Estimates for ideal, clean interfaces

estimated r2SCAN+rVV10 gives orthorhombic InGaN2(110) [wurtzite (10-10)] grown on trigonal PbSb2O6(10-11) a work per unit area to separate the interface into two free surfaces of 1.2 J m⁻².

estimated r2SCAN+rVV10 predicts that cubic ScRh3(110) grown on cubic KMgH3(100) (remark: this method failed a lab check: work of separation) has a work per unit area to separate the interface into two free surfaces of 1 J m⁻².

estimated r2SCAN+rVV10 predicts that cubic Cu(110) grown on orthorhombic Sr2Ge(100) (remark: this method failed a lab check: work of separation) has a work per unit area to separate the interface into two free surfaces of 1.7 J m⁻².

estimated r2SCAN+rVV10 predicts that Pnma SrRuO3(010) on P6/mmm YCo5(10-10) has a work per unit area to separate the interface into two free surfaces of 3.8 J m⁻².